Estimates, from a fitted model

ML-estimated band gap [eV]:
Na4EuSb2: 1.0
LiDySe2: 2.7
Yb0.2Tb0.8VO4: 3.5
RbPdI1.9Br1.1: 1.4
Cs0.9Rb0.1Dy2Ag3Te5: 1.2
Sr3LaTe3Cl3 (C2/m): 2.2
Sr3P2: 1.4
Rb2Cd6Hg3Ge2Te14: 1.1